Machine-learning estimates, not calculations

We ran surrogate r2SCAN+rVV10 on a film of cubic ScAl3(110) on tetragonal In(101) and found that its work of separation is 1.75 J/m². When a film of tetragonal Nb5Ge3(110) on InSe(0001) [P6_3/mmc] is calculated with surrogate r2SCAN+rVV10 (remark: this method failed a lab check: work of separation), the work of separation is 1.82 J/m². We ran surrogate r2SCAN+rVV10 on a film of hexagonal Cr2AlC(0001) on hexagonal Zn(0001) and found that its work of separation is 3.45 J/m². We ran surrogate r2SCAN+rVV10 on a film of hexagonal Ti(10-10) on cubic YP(100) and found that its work of separation is 2.48 J/m². When a film of cubic Nb3Sn(111) on cubic NdPt2(100) is calculated with surrogate r2SCAN+rVV10, the work of separation is 3.71 J/m². We ran surrogate r2SCAN+rVV10 on Pnma LaCrO3(110) on R-3m Sr3P2O8(0001) and found that its work of separation is 1.22 J/m². When Pa-3 PdAs2(111) on Fm-3m Au(111) is calculated with surrogate r2SCAN+rVV10, the work of separation is 1.89 J/m². When a film of monoclinic TaAs2(10-1) on hexagonal MoSe2(0001) is calculated with surrogate r2SCAN+rVV10 (remark: this method failed a lab check: work of separation), the work of separation is 0.28 J/m². We ran surrogate r2SCAN+rVV10 on a film of cubic Cu(110) on monoclinic BaBiO3(10-1) (remark: this method failed a lab check: work of separation) and found that its work of separation is 2.08 J/m². When a film of cubic Fe4N(111) on cubic SrTiO3(100) is calculated with surrogate r2SCAN+rVV10 (remark: this method failed a lab check: work of separation), the work of separation is 2.05 J/m². When P6322 BaAl2O4(0001) on R-3m MgAl2Se4(0001) is calculated with surrogate r2SCAN+rVV10, the work of separation is 0.3 J/m². When Fm-3m VN(100) on I-42d AgInSe2(110) is calculated with surrogate r2SCAN+rVV10 (remark: this method failed a lab check: work of separation), the work of separation is 0.78 J/m².